Within ML-r2SCAN+rVV10, C₅H₆N₁₀O (Pmn2₁, orthorhombic) is found to have an effective mass of electrons of 7.4 m0.

Sc₆PtSe₃(101̄) (P2₁/m, monoclinic) was studied in ML-r²SCAN, where its electron work function equals 3.22 eV.

Within ML-r²SCAN, a crystalline Nb₃Re gate electrode on amorphous alumina, interfacial oxygen 2 nm⁻² (remark: a learned potential made the glass; this method failed a lab check) is found to have a metal gate effective work function of 4.05 eV.

A neutral V vacancy in TiNbV2 (Fm-3m) (V-rich) was studied in ML-r²SCAN, where its E_form equals 1.97 eV.